Source of all values: a machine-learned model estimating the named method's output, not calculations or measurements. Some random noise has been added.

For a vacancy with one B on neighbouring lattice sites in Ge with an extra Ti atom between lattice sites attached, the ML-estimated HSE06 hybrid DFT interstitial detachment energy (cost of moving the added interstitial far from the cluster, all species neutral) is about 3.9 eV.
For the Au(001)/In₂O₃(110) (bixbyite structure) boundary decorated with S at 11.0 atoms per nm² (remark: this method failed a lab check: a work of adhesion's change between two substrates), the work of separation (relaxed separated slabs minus the joined interface, per unit area, with the impurity on its preferred side) at the ML-estimated r2SCAN+rVV10 level of theory is 0.73 J m-2.
The value we adopt for the ML-estimated HSE06 hybrid DFT Eb (energy released on pairing) for neutral pair from neutral constituents of manganese at the silicon position complexed with scandium at the germanium position (MnSi–ScGe) in zinc-blende SiGe (compositionally ordered alloy) is 1.84 eV.
Property: interfacial work of separation; system: the Rh(001)-on-HfO₂(100) (polar orthorhombic hafnia structure) interface carrying S impurities at 8.9e14 cm⁻² (remark: not checked against measurements); ML-estimated r2SCAN meta-GGA value: 0.10 J m-2.
Property: binding energy E$_b$ (neutral pair from neutral constituents, energy released on pairing); system: the $\mathrm{In_{Al}}$–$\mathrm{N_{O}}$ pair in θ-Al$_2$O$_3$; ML-estimated HSE06 hybrid DFT value: 0.28 eV.
The ML-estimated HSE06 hybrid DFT data give the pair binding energy (positive means attraction) for neutral pair from neutral constituents for the selenium–tantalum complex (Se<sub>N</sub>–Ta<sub>i</sub>) in alpha-GaN as about -0.1 eV.
Within ML-estimated r2SCAN+rVV10, the interfacial work of separation (both surfaces relaxed, impurity retained by the one that binds it more strongly) for Pd(111) on Hf-terminated SrHfO₃(101) (orthorhombic perovskite type) with F at an areal density of 14.3 nm^-2 where the two meet (remark: this method failed a lab check: a work of adhesion's change between two substrates) comes to 1.8 J m-2.
For the total binding energy (neutral cluster relative to all its separate neutral parts, positive if bound) for a vacancy whose nearest neighbours include one Ga and one N in Ge, the ML-estimated HSE06 hybrid DFT value is 2.0 eV.
For reference, the ML-estimated HSE06 hybrid DFT binding energy (neutral pair relative to its separate neutral parts, positive if bound) for S substituting for Se immediately neighbouring a single Hf adatom in 1L-WSe₂ is about -0.2 eV.
Method: ML-estimated HSE06 hybrid DFT; property: pairing energy (neutral pair from neutral constituents, energy released on pairing); structure: the Zr_Ce-Ta_Ce associate in ceria (CeO2); value: 0.7 eV.
Entry for a vacancy with two Ga and one Bi on neighbouring lattice sites in diamond cubic silicon: ML-estimated HSE06 hybrid DFT total binding energy (neutral cluster relative to all its separate neutral parts, positive if bound) = 4.7 eV.
In the ML-estimated r2SCAN meta-GGA description of an interface between Tl and SiGe(001) containing interstitial N (remark: an idealized interface), the interface segregation energy is -1.2 eV.
ML-estimated r2SCAN+rVV10 puts the relaxed separation work for LaB₆(111) (calcium hexaboride type) covered first with S at a dose of 1.0e15 cm^-2 and then with Al(111) (remark: this method has passed no lab check, and failed one on pairs that react) at 0.6 J m-2.
The dopant segregation energy (positive if the dopant prefers the semiconductor interior to every interface site) that ML-estimated r2SCAN meta-GGA assigns to an interface between amorphous Al₀.₆Ti₀.₄O₁.₇ and Si(001) containing C occupying one Si site (remark: an idealized interface; a learned potential made the glass) is about -1.3 eV.
